# Properties predicted by machine learning for possibly hypothetical materials (not simulated directly)

[ML-r2SCAN+rVV10] amorphous Al19Hf18.3O57.6N5 (remark: a learned potential made the glass): formation energy per atom = -3.3 eV per atom
[ML-r2SCAN+rVV10] amorphous tantalum niobium yttrium titanium oxide (Ta0.68Nb0.15Y0.1Ti0.07O2.365) (remark: a learned potential made the glass): formation energy per atom = -3.1 eV per atom
[ML-r2SCAN+rVV10] amorphous Pb-Se-Ge (46 at.% Se and 4 at.% Ge, balance Pb) (remark: a learned potential made the glass): formation energy per atom = -0.4 eV per atom
[ML-r2SCAN+rVV10] amorphous Si77Ba15B8 oxide (remark: a learned potential made the glass): formation energy per atom = -3.0 eV per atom